Predictions of a model fitted to DFT (not simulated directly).

Calculations on Li$_3$N$_{15}$Na$_2$Ru$_{10}$ in P2$_1$2$_1$2$_1$, orthorhombic with ML-r2SCAN meta-GGA yield a bulk elastic modulus of 172 GPa.
Calculations on LiO$_2$Y in P2$_1$/c, monoclinic with ML-r2SCAN meta-GGA yield a bulk elastic modulus of 106 GPa.
With ML-r2SCAN meta-GGA, we obtain for O$_4$ScTa in Pm$\bar{3}$m, cubic a bulk elastic modulus of 222 GPa.
With ML-r2SCAN meta-GGA, we obtain for AlCuFe$_4$Se$_8$ in P$\bar{4}$, tetragonal a bulk elastic modulus of 36.1 GPa.